Within ML-r2SCAN, Sc4NiSn8Ir3Pt2 (#166) is found to have a plasma frequency ωp of 3.36 eV.

Within ML-r2SCAN, the (010) K2Al2As2O7 surface (#44) (from the bulk band edges) is found to have an ionization potential of 5.36 eV.

ZnO(000-1) contacted by Gd3Si5 was studied in ML-r2SCAN, where its interface energy per unit area equals -3.69 J/m².

Within ML-r2SCAN+rVV10, the (110) surface of Cs2Sb7I15F8 (Pc) is found to have a surface energy γ of 0.16 J/m².

A V_O⁰ center in TaOP (#14) (O-rich growth conditions) was studied in ML-r2SCAN, where its E_form equals 5.17 eV.

Within ML-r2SCAN+rVV10, amorphous C63B28N9 (mass density 2.720 g cm⁻³) (remark: a learned potential made the glass) is found to have a Young's modulus (Y) of 411 GPa.

Within ML-r2SCAN, InP(110) contacted by ErH2 is found to have an interface energy per unit area of -0.16 J/m².

Hf3Sn7Te8O12 (#9) was studied in ML-r2SCAN, where its electron effective mass equals 0.40 m_e.

the (0001) Pb3BiIr4O14 surface (#166) was studied in ML-r2SCAN, where its surface energy γ equals 1.12 J/m².

Within ML-r2SCAN+rVV10, amorphous 69.5Ta2O5–23.7GeO2–6.8TiO2 (mol%) (remark: a learned potential made the glass) is found to have a density (d) of 6.92 g cm⁻³.

Within ML-r2SCAN on a learned potential's paths, V_Nb migration in Nb4Tl2C3 (#164) (path: the easiest) is found to have a barrier height for migration of 3.08 eV.

K2Ba3Bi2Mg2Zr2O7 (I4/mmm) was studied in ML-r2SCAN, where its formation energy per atom equals -2.50 eV/atom.

MgY2PtO5 (P4/mbm) (at 300 K) was studied in ML-r2SCAN, where its lattice thermal conductivity κ_pure of isotopically pure material equals 4.8 W m-1 K-1.

the CoSi2(110)–GaS monolayer interface was studied in ML-r2SCAN+rVV10 with HSE06 band edges (remark: this method failed a lab check), where its φBn equals 0.76 eV.

Within ML-r2SCAN, MgSn2S5 (Cc) (temperature: 300) is found to have a κL (avg., isotopically pure, 300 K, r2SCAN-BTE) of 3.20 W m-1 K-1.

Within ML-r2SCAN, BAs(001) contacted by MnSi is found to have an interface energy per unit area of 2.10 J/m².